Co3Si (No. 221) was studied in ML-DFT-PBEsol, where its ρ(300 K) equals 22 μΩ cm. Within ML-r²SCAN0, Na2PdF6 (No. 136) is found to have an estimated E_g of 5.8 eV. PdSe3 (2L) was studied in ML-r²SCAN+rVV10 (remark: this method failed a lab check), where its interlayer separation energy equals 0.43 J m-2. Within ML-r²SCAN+rVV10, bilayer NbI2 (remark: this method failed a lab check) is found to have an interlayer separation energy of 0.24 J m-2. Within ML-r²SCAN+rVV10 with HSE06 band edges, BaAl2O4 (0001) covered by Sm2O2S (0001) (remark: 4f levels left out) is found to have a valence band discontinuity ΔE_v (positive if higher in Sm2O2S) of 1.6 eV. Sr3TeSe2 (No. 164) was studied in ML-r²SCAN+rVV10, where its m_e* equals 0.4 m_0. a SnNb/a-HfSiO4 gate stack, interfacial oxygen 7 nm⁻² was studied in ML-DFT-r2SCAN (remark: a learned potential made the glass; this method failed a lab check), where its metal gate effective work function equals 4.9 eV. a Sc3Ge6N11(110) slab (No. 100) (from the bulk band edges) was studied in ML-DFT-r2SCAN, where its IP equals 5.2 eV. Within ML-r²SCAN with HSE06 band edges, a bismuth self-interstitial in BiGaO3 (No. 148) (in the growth that favours it most) (remark: further charges may be stable) is found to have a formation energy for E_F in the middle of the band gap of 3.5 eV. monolayer InSe on NiSi2(110) was studied in ML-r²SCAN+rVV10, where its work of separation without relaxation equals 0.3 J m-2. Within ML-DFT-HSE06, In12SiO20 (I23) (remark: without LO-TO splitting) is found to have a highest phonon wavenumber at q = 0 (without LO–TO splitting) of 861 cm-1. a film of Na (110) on Au (111) was studied in ML-r²SCAN+rVV10 (remark: this method failed a lab check), where its work of interfacial separation equals 1.6 J m-2. Ba2NiRh2 (No. 71) was studied in ML-DFT-r2SCAN, where its Drude plasma frequency equals 3.6 eV. An interstitial magnesium atom in Zn2TaN3 (No. 36) was studied in an ML model of the study of a defect (r²SCAN, against HSE06's band edges) (remark: further charges may be stable), where its E_f(defect) at E_F = (E_V + E_C)/2 for the most favorable chemical potentials equals 2.4 eV. Within ML-DFT-HSE06, a Ca3Sb4(010) slab (No. 43) (from the bulk band edges) is found to have an IP of 4.1 eV. Within ML-DFT-r2SCAN, FeIn6B3 (No. 8) is found to have an estimated E_g of 0.0 eV.